Neural-network predictions for known or invented materials (not first-principles results):

[ML-r2SCAN+rVV10] a-Mg0.89Al0.11O0.96N0.06 (remark: a learned potential made the glass): formation energy E_f = -2.74 eV per atom
[ML-r2SCAN] Zn2GaSbO6 in R3, (01-15) surface: specific surface energy = 1.45 J m-2
[ML-r2SCAN] a-HfO2 with a Co3Mo overlayer (remark: a learned potential made the glass): unrelaxed work of separation = 2.27 J m-2
[ML-r2SCAN+rVV10] Ir(111) on Pt2Si(112) (ThH2 structure) (remark: this method failed a lab check): interfacial cleavage energy = 3.78 J m-2
[ML-r2SCAN] sodium zinc arsenide (NaZnAs) in #129 (remark: without LO-TO splitting): highest optical phonon frequency at Γ = 224 cm^-1
[ML-r2SCAN+rVV10] potassium lanthanum chloride (KLa2Cl7) in #65: predicted band gap = 4.22 eV
[ML-r2SCAN+rVV10] Bi(0001) on Ti-ended Ti2AlC(0001) (211 MAX structure) (remark: this method failed a lab check): interfacial cleavage energy = 1.96 J m-2
[ML-RPBE] nickel tin telluride (Ni2SnTe2) in #194, (0001) slab: COOH adsorption energy (RPBE) = 0.77 eV